Approximate values: calculated results with some random noise added.

Turning to the S-doped Ru (10-13) GB (model 2, expanded site and compressed site both substituted), the approximate r²SCAN segregation energy normalized by the number of defects amounts to -1.61 eV.
This section concerns a Σ5 twist (100) grain boundary in W with N in hole 2, whose segregation energy normalized by the number of defects in approximate r2SCAN (Ansatz, on a learned potential's structure, coarse mesh, spin orbit: True) is about -3.63 eV.
Next is a (10-14) GB in Ru with C, O and C interstitials at sites 1, 2 and 3 respectively, where approximate r2SCAN (VASP, on a learned potential's structure, coarse mesh) puts the segregation energy normalized by the number of defects at -1.3 eV.
For a Σ3(112) grain boundary in Mo with C in hole 2 and its tight atom taken out, in a 2-fold cell, the approximate r²SCAN segregation energy normalized by the number of defects is -1.27 eV.
For a Σ = 11 (113) CSL boundary in copper (2-fold simulation cell) with O in place of the tightly packed Cu atom and S inserted in void 2, the segregation energy normalized by the number of defects expected from approximate r2SCAN (Ansatz, on a learned potential's structure, coarse mesh) is -0.25 eV.
Modelling Ru (10-15) GB structure 2 with O_i at site 2 with approximate LDA (VASP, on a learned potential's structure, mesh ang: 32), one finds that the segregation energy normalized by the number of defects is about -2.36 eV.
The approximate r²SCAN data give the segregation energy normalized by the number of defects for a (10-11) grain boundary in Ru with O in hole 1 as about -1.08 eV.
